ML-r²SCAN gives tetragonal EuTi3Fe4 (space group #123) a bare plasma frequency ω_pl of 3.48 eV.
ML-r²SCAN gives Mo3TcC2 (space group Pc) a bare plasma frequency ω_pl of 3.75 eV.
ML-r²SCAN gives tetragonal Sr19CuGe5 (space group #115) a bare plasma frequency ω_pl of 1.29 eV.
ML-r²SCAN predicts that hexagonal Sr5Ir3O12 (space group #189) has a bare plasma frequency ω_pl of 0.91 eV.